Machine-learning estimates, not calculations

As_Al with a neighbouring V_Al, q = -3 in α-Al2O3 was studied in ML-predicted r2SCAN, where its migration barrier equals 2.53 eV.

An indium atom occupying a strontium site next to substitutional tantalum on the strontium sublattice in tetragonal SrTiO3 [I4/mcm] was studied in ML-HSE06 (remark: shallow levels aren't counted), where its +4/+3 charge-state transition energy above the VBM equals 2.83 eV.

Within ML-predicted HSE06, Li on the Si site next to a Zn atom occupying a Si site in alpha-quartz SiO2 [P3221] (remark: shallow levels aren't counted) is found to have a +1/0 level, VBM-referenced of 1.08 eV.

Within ML-HSE06, F on O's site next to interstitial Na in InGaZnO4 [P2/m] (an ordered alloy) is found to have a binding energy of the pair in charge state +2 of -0.29 eV.

Within ML-estimated HSE06, substitutional Fe on the Al site paired with Te on the As sublattice at nearest-neighbour distance in zinc-blende AlAs is found to have an association energy for Fe_Al(-1) + Te_As(+1) → Fe_Al–Te_As(0) of 0.74 eV.

Within ML-predicted HSE06, Al substituting for Si beside Ag at a Si site in diamond cubic Si [Fd-3m] is found to have a stabilization energy of the pair in Ag_Si(+1) + Al_Si(-1) → Ag_Si–Al_Si(0) of 1.21 eV.

The nearest-neighbour pair of an interstitial K atom and a single Re atom replacing Zn in wurtzite ZnO was studied in ML-predicted HSE06, where its binding energy of the +1 complex equals -0.42 eV.

A complex of a F_Se substitution and Li on the Zn site in zinc-blende ZnSe [F-43m] was studied in ML-HSE06, where its binding energy (positive if they attract) (Fermi level at the conduction band's bottom) equals 0.76 eV.